Estimates for ideal, clean interfaces

Crystal	Functional	Ideal work of separation [J m-2]
Pm-3m Sc3InN(110) on Fd-3m MgCu2(100)	estimated r2SCAN+rVV10	2.48